Predictions of a model fitted to DFT for real and hypothetical materials:

| Compound | Symmetry | Functional | low-frequency dielectric constant |
|---|---|---|---|
| CaV2S5 | Pmmn | ML-PBEsol+U | 13.1 |